These calculated values have been blurred a little, so none is exact

| Crystal | Symmetry | Case | Theory | Result |
|---|---|---|---|---|
| aluminum arsenide (AlAs) | - | migration of the zinc interstitial, net charge 0 | approximate r²SCAN | migration barrier (in all three dimensions) 1.48 eV |
| ZnO | P63mc | Pt migration by the interstitial mechanism, wurtzite, charge 0 | approximate HSE | migration barrier (within the (0 0 1) plane) 1.56 eV |
| ordered zinc-blende SiGe | - | migration of the nickel interstitial, net charge 0 | approximate r²SCAN | migration barrier (in all three dimensions) 0.42 eV |
| fluorite-type calcium fluoride | - | diffusion of the Cl_F-Va_F complex, singly positive | approximate HSE | migration barrier (in all three dimensions) 0.67 eV |